Approximate values from a learned model (not first-principles results).

When a (103) slab of tetragonal dichromium pentoxide (Cr2O5) [I-4, no. 82] is calculated with ML-RPBE, the DFT-RPBE CO adsorption energy is -0.4 eV. We ran ML-BEEF-vdW, on RPBE's structures on a monoclinic Rh2Ge5(100) slab [C2/c, no. 15] and found that its BEEF-vdW adsorption energy of CO is -0.7 eV.